ML estimates for known or invented materials (not simulated directly):

ML-HSE06 + spin-orbit coupling gives Sn/Zn0.9375Mg0.0625Se on In0.75Ga0.25P(110) (remark: this method failed a lab check) an electron barrier from Sn into Zn0.9375Mg0.0625Se of 0.04 eV. ML-HSE06 + spin-orbit coupling predicts that the In0.125Ga0.875As/In0.25Al0.75As0.1875Sb0.8125 heterojunction, (001) orientation, at the in-plane lattice constant of GaAs (remark: this method failed a lab check) has an electron barrier from In0.125Ga0.875As into In0.25Al0.75As0.1875Sb0.8125 of 0.18 eV. ML-HSE06 + spin-orbit coupling predicts that the Al0.9375Ga0.0625Sb/ZnS0.6875Te0.3125 heterojunction, (001) orientation, at the in-plane lattice constant of ZnSe (remark: this method failed a lab check) has an electron barrier from Al0.9375Ga0.0625Sb into ZnS0.6875Te0.3125 of 0.12 eV. ML-HSE06 + spin-orbit coupling predicts that In0.3125Al0.3125Ga0.375As/AlAs on InAs(110) (remark: this method failed a lab check) has an electron barrier from In0.3125Al0.3125Ga0.375As into AlAs of 0.57 eV. ML-HSE06 + spin-orbit coupling gives In0.0625Al0.3125Ga0.625Sb/In0.4375Al0.5625Sb on AlSb(001) (remark: this method failed a lab check) an electron barrier from In0.0625Al0.3125Ga0.625Sb into In0.4375Al0.5625Sb of 0.27 eV. ML-HSE06 + spin-orbit coupling gives the GaP/In0.1875Ga0.8125As heterojunction, (001) orientation, at the in-plane lattice constant of GaAs (remark: this method failed a lab check) an electron barrier from GaP into In0.1875Ga0.8125As of -0.21 eV. ML-HSE06 + spin-orbit coupling predicts that the Al0.25Ga0.75As/AlAs0.3125P0.6875 heterojunction, (001) orientation, at the in-plane lattice constant of GaAs (remark: this method failed a lab check) has an electron barrier from Al0.25Ga0.75As into AlAs0.3125P0.6875 of -0.40 eV. ML-HSE06 + spin-orbit coupling gives the Zn0.75Mg0.25S0.125Se0.875/Ge heterojunction, (001) orientation, at the in-plane lattice constant of Zn0.75Cd0.25Se (remark: this method failed a lab check) an electron barrier from Zn0.75Mg0.25S0.125Se0.875 into Ge of -0.27 eV. ML-HSE06 + spin-orbit coupling gives the InSb/In0.1875Ga0.8125Sb heterojunction, (001) orientation, at the in-plane lattice constant of In0.8125Ga0.1875Sb (remark: this method failed a lab check) an electron barrier from InSb into In0.1875Ga0.8125Sb of -0.10 eV. ML-HSE06 + spin-orbit coupling predicts that the In0.625Ga0.375As/GaAs0.0625P0.9375 heterojunction, (110) orientation, at the in-plane lattice constant of GaP (remark: this method failed a lab check) has an electron barrier from In0.625Ga0.375As into GaAs0.0625P0.9375 of 0.86 eV. ML-HSE06 + spin-orbit coupling gives Si/Si0.15625Ge0.84375 on Ge(001) (remark: this method failed a lab check) an electron barrier from Si into Si0.15625Ge0.84375 of 0.78 eV. ML-HSE06 + spin-orbit coupling gives the In0.0625Al0.0625Ga0.875P/In0.125Ga0.875P heterojunction, (001) orientation, at the in-plane lattice constant of AlAs0.36P0.64 (remark: this method failed a lab check) an electron barrier from In0.0625Al0.0625Ga0.875P into In0.125Ga0.875P of 0.08 eV. ML-HSE06 + spin-orbit coupling gives CdSe/AlAs0.25Sb0.75 on GaSb(001) (remark: this method failed a lab check) an electron barrier from CdSe into AlAs0.25Sb0.75 of 1.11 eV. ML-HSE06 + spin-orbit coupling predicts that the Zn0.1875Cd0.125Mg0.6875S0.75Se0.25/Ge heterojunction, (001) orientation, at the in-plane lattice constant of Si0.84375Ge0.15625 (remark: this method failed a lab check) has an electron barrier from Zn0.1875Cd0.125Mg0.6875S0.75Se0.25 into Ge of -0.07 eV. ML-HSE06 + spin-orbit coupling predicts that the In0.6875Al0.3125As/In0.9375Al0.0625As heterojunction, (001) orientation, at the in-plane lattice constant of Al0.875Ga0.125Sb (remark: this method failed a lab check) has an electron barrier from In0.6875Al0.3125As into In0.9375Al0.0625As of -0.30 eV. ML-HSE06 + spin-orbit coupling predicts that the AlAs0.5625P0.4375/In0.5Ga0.5As heterojunction, (001) orientation, at the in-plane lattice constant of Zn0.375Cd0.625Se (remark: this method failed a lab check) has an electron barrier from AlAs0.5625P0.4375 into In0.5Ga0.5As of -0.40 eV.